Output of a DFT surrogate for real and hypothetical materials (not calculations).

Calculations on Mn₄TiN₄ (manganese titanium nitride) (space group I4/m) with ML-r2SCAN, from the Fermi surface yield a mean plasma frequency of 2.53 eV.

Calculations on Sc₂Si₉C₉O₄ (space group P3m1) with ML-r2SCAN+rVV10 yield a formation energy of -1.15 eV/atom.

With ML-r²SCAN, we obtain for amorphous SiO₂/HfO₂ with a mixed-oxide dipole layer (50% La, 50% Na) (remark: a learned potential made the glass; this method failed a lab check; the HfO2 is largely crystalline) a threshold shift of -1.200 V.

Calculations on Ti2AlN on BAs(001) with ML-r²SCAN yield an interface energy of -0.37 J/m².